Machine-learning estimates, not calculations

| Formula | Symmetry | Case | Method | Remark | Result |
|---|---|---|---|---|---|
| zinc-blende CdTe | - | Cu(i)(+2) | ML-estimated r2SCAN | - | rate-limiting migration barrier 0.35 eV |
| cubic Y2O3 | Ia-3 | La_Y-Te_O pair | ML-estimated HSE06 | shallow levels aren't counted | transition level above valence band (0/-1) 5.31 eV |
| zinc-blende ZnSe | - | interstitial Cu next to interstitial H | ML-HSE06 | - | binding energy (positive if they attract) (Cu_i(+1) + H_i(+1) → Cu_i–H_i(+2)) -0.2 eV |
| fluorite-type CoSi2 | - | substitutional Cr on the Co sublattice diffusing with a Co vacancy | ML-predicted r2SCAN | - | kinetic barrier to long-range diffusion 2.57 eV |
| α-quartz SiO2 | - | As on Si's site next to Na on Si's site | estimated HSE06 | - | binding energy (positive if they attract) (As_Si(+1) + Na_Si(-3) → As_Si–Na_Si(-2)) 3.37 eV |
| zinc-blende GaAs | - | nearest-neighbour pair of substitutional As on the Ga site and a single F atom replacing As | estimated HSE06 | - | binding energy (positive if they attract) (As_Ga(0) + F_As(0) → As_Ga–F_As(0)) 2.06 eV |
| zinc-blende InP | F-43m, No. 216 | interstitial vanadium diffusion, q=+5 | estimated r2SCAN | - | migration barrier 2.23 eV |
| baddeleyite (ZrO2) | - | substitutional Mn on the Zr sublattice paired with interstitial Co | surrogate HSE06 | - | pair binding energy for a Fermi level at the host's own trapped hole's level -0.54 eV |
| wurtzite AlN | - | Sc on Al's site next to Sn on Al's site | ML-estimated HSE06 | - | binding energy for all-neutral constituents 0.22 eV |
| CaF2 | Fm-3m | complex of one Cu atom in an interstitial position and the Sb-on-Ca substitution at nearest-neighbour separation | ML-estimated HSE06 | - | energy released by the reaction Sb_Ca(+1) + Cu_i(+2) → Sb_Ca–Cu_i(+3) -0.64 eV |
| tetragonal SrTiO3 | I4/mcm | Re_Ti-Co_i complex | ML-estimated HSE06 | shallow levels aren't counted | +2/+1 charge-state transition energy above the VBM 2.83 eV |
| hafnon, HfSiO4 | - | Y on Hf's site next to a vacancy of Si | surrogate HSE06 | - | neutral complex dissociation energy 1.02 eV |
| ZnTe | F-43m | substitutional Zr on the Zn sublattice diffusing with a Zn vacancy with charge 0, zinc-blende | ML-estimated r2SCAN | - | activation energy for migration 1.48 eV |
| alpha-Al2O3 | - | C_Al-Ni_Al pair | surrogate HSE06 | - | energy lowering upon pairing, C_Al(-2) + Ni_Al(-1) → C_Al–Ni_Al(-3) 0.55 eV |
| 4H-SiC | - | P on C's site next to a vacancy of C | ML-predicted HSE06 | - | binding energy with pair and constituents neutral 1.81 eV |
| germanium | - | vacancy-mediated I_Ge (V_Ge partner) carrying total charge -2 | ML-r2SCAN | - | activation energy for migration 1.39 eV |
| Si2N2O | Cmc21 | complex of a Cl atom occupying an O site and Cu substituting for Si | ML-HSE06 | - | binding energy of the complex formed via Cl_O(+1) + Cu_Si(-3) → Cl_O–Cu_Si(-2) 3.56 eV |
| diamond cubic Si | Fd-3m | O replacing a Si atom paired with an extra, interstitial Fe atom | estimated HSE06 | - | binding energy of the 0 complex 1.6 eV |
| C | Fd-3m | H_i-Na_i complex | ML-HSE06 | - | binding energy of the pair in charge state +2 -0.66 eV |
| rhombohedral LaAlO3 | - | complex of a Co atom at an interstitial site and an extra, interstitial N atom | ML-HSE06 | shallow levels aren't counted | +6/+5 thermodynamic level (from VBM) 0.07 eV |
| beta-Ga2O3 | - | complex of an O vacancy and an extra, interstitial Be atom | ML-predicted HSE06 | - | E_B (neutral) 0.51 eV |
| bulk hexagonal BN | - | mobile interstitial Cu in the -1 charge state | estimated HSE06 | - | migration energy 0.17 eV |
| alpha-GaN | - | Mg on Ga's site next to a vacancy of N | ML-HSE06 | - | association energy for Mg_Ga(-1) + v_N(+1) → Mg_Ga–v_N(0) 0.95 eV |
| hexagonal La2O3 | P-3m1 | 1NN complex of one Mn atom in an interstitial position with the Si-on-La substitution | surrogate HSE06 | shallow levels aren't counted | +1/0 ionization level above the VBM 3.99 eV |